Estimates for ideal, clean interfaces

Task: estimate the estimated r2SCAN+rVV10 result for Cu2MgSiS4(110) deposited on ScN(100).
Answer: work of separation 0.6 J/m²

Q: What does estimated r2SCAN+rVV10 give for P6422 TaSi2(10-10) on R-3c IrF3(10-11) (remark: this method failed a lab check: work of separation)?
A: The work of separation is 3.7 J/m².

Task: estimate the estimated r2SCAN+rVV10 result for MoC(10-11) deposited on Ba2ZrO4(001) (remark: this method failed a lab check: work of separation).
Answer: work of separation 0.9 J/m²

Task: estimate the estimated r2SCAN+rVV10 result for P6/mmm TaB2(10-11) on P63/mmc Li3As(0001) (remark: this method failed a lab check: work of separation).
Answer: work of separation 1.2 J/m²

Q: What does estimated r2SCAN+rVV10 give for NbP(001) deposited on CsAu(110) (remark: this method failed a lab check: work of separation)?
A: The work of separation is 1.4 J/m².

Q: What does estimated r2SCAN+rVV10 give for InN(0001)A deposited on Ge2Sb2Te5(0001)?
A: The work of separation is 1 J/m².

Q: What does estimated r2SCAN+rVV10 give for CeO2(110) deposited on TlBiS2(10-14)?
A: The work of separation is 0.7 J/m².

Task: estimate the estimated r2SCAN+rVV10 result for Sb2S3(100) deposited on SnO(001).
Answer: work of separation 0.3 J/m²

Task: estimate the estimated r2SCAN+rVV10 result for InTe(111) deposited on Cu(110).
Answer: work of separation 1.7 J/m²

Q: What does estimated r2SCAN+rVV10 give for Ca(111) on TiSi2(001) (C54 structure) (remark: this method has passed no lab check, and failed one on pairs that react)?
A: The work of separation is 1.8 J/m².

Task: estimate the estimated r2SCAN+rVV10 result for F-43m CdS(100) on I4/mmm Cs2HgO2(101).
Answer: work of separation 0.6 J/m²

Task: estimate the estimated r2SCAN+rVV10 result for PtSb(10-10) deposited on SrHfO3(010) (remark: this method failed a lab check: work of separation).
Answer: work of separation 0.6 J/m²

Q: What does estimated r2SCAN+rVV10 give for V3S(110) deposited on TiW(100) [bcc (100)]?
A: The work of separation is 4.8 J/m².

Task: estimate the estimated r2SCAN+rVV10 result for AgCl(110) deposited on BeS(110).
Answer: work of separation 0.6 J/m²

Task: estimate the estimated r2SCAN+rVV10 result for Fm-3m TiN(100) on I4/mcm TlInSe2(211) (remark: this method failed a lab check: work of separation).
Answer: work of separation 0.7 J/m²

Q: What does estimated r2SCAN+rVV10 give for Im-3m Li(100) on P42/mnm MgF2(100) (remark: this method failed a lab check: work of separation)?
A: The work of separation is 0.6 J/m².

Q: What does estimated r2SCAN+rVV10 give for Bi2Te3(0001) deposited on MgTiO3(0001)?
A: The work of separation is 0.3 J/m².

Task: estimate the estimated r2SCAN+rVV10 result for Sr(111) bonded to LaInO3(010) (remark: this method failed a lab check: a work of adhesion's change between two substrates).
Answer: work of separation 3.1 J/m²

Q: What does estimated r2SCAN+rVV10 give for Rh(111) deposited on ScBO3(10-11) (remark: this method failed a lab check: work of separation)?
A: The work of separation is 0.8 J/m².

Q: What does estimated r2SCAN+rVV10 give for Pd4Se(100) deposited on NiSb(10-10)?
A: The work of separation is 2.9 J/m².

Task: estimate the estimated r2SCAN+rVV10 result for I4/mcm TiSb2(112) on P63/mmc CaIn2P2(0001) (remark: this method failed a lab check: work of separation).
Answer: work of separation 1.6 J/m²

Task: estimate the estimated r2SCAN+rVV10 result for Pm-3m YPt3(100) on I4/mcm Fe2B(101).
Answer: work of separation 4 J/m²

Task: estimate the estimated r2SCAN+rVV10 result for Lu(0001) deposited on Co2Si(101).
Answer: work of separation 4.3 J/m²

Task: estimate the estimated r2SCAN+rVV10 result for NbPd3(112) deposited on ThTe(111).
Answer: work of separation 2.9 J/m²